Estimates, from a fitted model

# ML-estimated lattice thermal conductivity [W m⁻¹ K⁻¹]; ML-estimated Young's modulus [GPa]; ML-estimated total thermal conductivity [W/(m K)]; ML-estimated volume per atom [Å^3]; ML-estimated incompressibility [GPa]
LuTlSn (space group F-43m) = 2.56 67 16.1 25.7 60
Cu0.77Li0.23CrTe2 = 1.38 60 1.37 23.3 51
Sr0.94Fe0.04Co3.96Sb12.08 = 2.23 129 2.25 22.8 91
LiCoP = 7.2 122 15.7 12.88 66
CoGe2 = 4.03 176 33.5 14.39 143
Pr2Cu4Si5 = 6.2 173 36.7 16.48 110
MgSc6P4 = 4.96 134 5.9 18.92 94
AlInAs2 (space group I-42d) = 13.3 87 8.0 25.0 69
CsSmGeS4 = 0.95 34.3 0.95 27.8 24.4
TbTlO2 = 2.46 96 1.78 17.17 87
LuNi0.9Rh0.1Sb = 4.09 149 2.99 20.1 106
Ba2GeSe1.6Te2.4 = 0.64 35.0 0.79 34.1 27.8
Fe2IrIn (space group Fm-3m) = 4.11 147 15.0 14.47 170
RuGe0.5Sb2Te0.5 (space group Im-3) = 1.90 124 2.13 22.8 95
GaSbTe3 = 0.65 36.0 0.74 31.8 28.1
FeGe0.07Sb2O0.93 = 2.54 96 3.22 19.27 68
Mg3EuCa2Sb4 = 2.13 67 2.21 29.3 38.7
Zn6Cs2Se7 = 1.43 42.1 1.23 27.1 32.5
AgSe = 0.62 29.9 2.35 22.7 40.8
InSiOs2 = 6.8 240 28.2 14.69 235
Cu0.23Ag0.77InTe2 = 1.33 41.5 1.29 32.0 36.8
Ta0.567V0.243CoSb = 2.97 179 3.24 17.46 142
Ca0.0282Yb0.9118Fe4Sb12.07 = 1.23 128 1.51 22.2 90
Cd0.92Zn0.08InPS = 11.4 68 6.8 25.1 63